Estimated by a model fitted to DFT

Calculations on interstitially diffusing W [+6] in SiC (F-43m) (3C) with ML-predicted r2SCAN yield a diffusion barrier of 3.62 eV. Calculations on one K atom in place of a host Hf atom next to the O monovacancy in o-HfO2 (Pca21) with ML-estimated HSE06 yield a pair binding energy at total charge +2 of 1.6 eV. Calculations on the 1NN complex of the Mn interstitial with Mn at an interstitial site in diamond cubic Si with ML-predicted HSE06 (remark: shallow levels aren't counted) yield a transition level above valence band (+2/+1) of 0.69 eV.